Predictions of a model fitted to DFT for materials that may not exist (not calculations):

With ML-r²SCAN+rVV10, we obtain for Fe1 Ni2 O14 P4 Ru1 (space group P-1, no. 2) a largest atomic moment of 3.30 μB.